Estimated by a model fitted to DFT

ML-estimated r2SCAN+rVV10 run on film of Fm-3m KCl(110) on Pnma YCrO₃(001) finished: separation work = 0.65 J/m2
ML-estimated r2SCAN+rVV10 run on film of Im-3m Nb(111) on R-3 CaSnO₃(01-12) (remark: this method failed a lab check: work of separation) finished: separation work = 2.69 J/m2
ML-estimated r2SCAN+rVV10 run on R-3m PtCoO2(0001) on P-3m1 AgScSe2(10-10) (remark: this method failed a lab check: work of separation) finished: separation work = 3.11 J/m2
ML-estimated r2SCAN+rVV10 run on film of P-3m1 Ag₂F(10-10) on Fm-3m NaCl(110) (remark: this method failed a lab check: work of separation) finished: separation work = 1 J/m2
ML-estimated r2SCAN+rVV10 run on film of Pm-3m LaSn₃(100) on Pmn2₁ Ag₃PS₄(100) (remark: this method failed a lab check: work of separation) finished: separation work = 1.31 J/m2
ML-estimated r2SCAN+rVV10 run on Pm-3m Cu3Au(110) on R-3m RbLuO2(10-14) (remark: this method failed a lab check: work of separation) finished: separation work = 1.13 J/m2
ML-estimated r2SCAN+rVV10 run on film of Pm-3m CoGa(110) on P2/c ZnWO₄(010) (remark: this method failed a lab check: work of separation) finished: separation work = 0.79 J/m2
ML-estimated r2SCAN+rVV10 run on film of P6₃/mmc V₂AlC(10-10) on P4/mmm CoPt(001) finished: separation work = 3.29 J/m2
ML-estimated r2SCAN+rVV10 run on film of P4/nmm SnO(001) on Pnma InSbS₃(001) finished: separation work = 0.28 J/m2
ML-estimated r2SCAN+rVV10 run on film of R-3c AlF₃(10-14) on I-43d Th₃Sb₄(110) finished: separation work = 1.23 J/m2
ML-estimated r2SCAN+rVV10 run on film of Pm-3m ThRh₃(100) on I-42d CdGeAs₂(110) (remark: this method failed a lab check: work of separation) finished: separation work = 3.66 J/m2
ML-estimated r2SCAN+rVV10 run on Ga(010)/Zr-terminated SrZrO₃(101) stack (remark: this method failed a lab check: a work of adhesion's change between two substrates) finished: ideal work of separation (W_sep) = 0.81 J/m2
ML-estimated r2SCAN+rVV10 run on Pnma Co2Si(100) on R-3m LiPb(11-20) finished: separation work = 2.19 J/m2
ML-estimated r2SCAN+rVV10 run on P42/mnm RuO2(100) on Fd-3m NdPt2(110) finished: separation work = 3.43 J/m2
ML-estimated r2SCAN+rVV10 run on film of P4₁32 Ta₃Al₂C(110) on Pnma Sr₃SiO(100) (remark: this method failed a lab check: work of separation) finished: separation work = 2.05 J/m2
ML-estimated r2SCAN+rVV10 run on film of Fm-3m KF(100) on Cmc2₁ Rb₂Se₃(010) finished: separation work = 0.26 J/m2
ML-estimated r2SCAN+rVV10 run on film of Fm-3m TiN(100) on Pm-3m Na₃OCl(100) (remark: this method failed a lab check: work of separation) finished: separation work = 1.73 J/m2
ML-estimated r2SCAN+rVV10 run on Fd-3m LaRh2(110) on R-3m Bi(01-12) finished: separation work = 2.28 J/m2
ML-estimated r2SCAN+rVV10 run on film of P6/mmm ThNi₂(0001) on P4/nmm InBi(001) finished: separation work = 2.41 J/m2
ML-estimated r2SCAN+rVV10 run on film of P6/mmm ThNi₂(10-11) on P2₁/c LaTaO₄(001) (remark: this method failed a lab check: work of separation) finished: separation work = 1.65 J/m2
ML-estimated r2SCAN+rVV10 run on Na(110)/CoSi₂(110) stack (remark: this method has passed no lab check, and failed one on pairs that react) finished: ideal work of separation (W_sep) = 1.5 J/m2
ML-estimated r2SCAN+rVV10 run on Ca(001)/TaSi₂(10−11) stack (remark: this method has passed no lab check, and failed one on pairs that react) finished: ideal work of separation (W_sep) = 2.05 J/m2
ML-estimated r2SCAN+rVV10 run on film of P4/mmm NbIr(110) on I4/m Zr₅Te₄(110) finished: separation work = 2.27 J/m2
ML-estimated r2SCAN+rVV10 run on film of Fm-3m Pt(100) on P4₂/nmc ZrO₂(100) (remark: this method failed a lab check: work of separation) finished: separation work = 1.51 J/m2
ML-estimated r2SCAN+rVV10 run on film of Im-3m V(110) on Fd-3m YNi₂(111) finished: separation work = 3.46 J/m2
ML-estimated r2SCAN+rVV10 run on film of Cmc2₁ Ca₃Ti₂O₇(100) on Pm-3m LaAlO₃(110) finished: separation work = 1.14 J/m2
ML-estimated r2SCAN+rVV10 run on film of P2₁/m TaSe₃(001) on Pnma SrCaSn(100) (remark: this method failed a lab check: work of separation) finished: separation work = 1.24 J/m2
ML-estimated r2SCAN+rVV10 run on Pnma IrSi(101) on P41212 SiO2(101) (remark: this method failed a lab check: work of separation) finished: separation work = 2.41 J/m2
ML-estimated r2SCAN+rVV10 run on Fm-3m YH2(111) on Fd-3m YRh2(100) finished: separation work = 2.26 J/m2
ML-estimated r2SCAN+rVV10 run on I4/mcm CuAl2(211) on R32 Ni3S2(21-31) finished: separation work = 1.66 J/m2
ML-estimated r2SCAN+rVV10 run on film of I4/mcm Hf₂Ge(101) on I4/mcm Ni₂B(101) finished: separation work = 4.07 J/m2
ML-estimated r2SCAN+rVV10 run on Fddd TiSi2(010) on P4/nmm PrOI(001) (remark: this method failed a lab check: work of separation) finished: separation work = 0.31 J/m2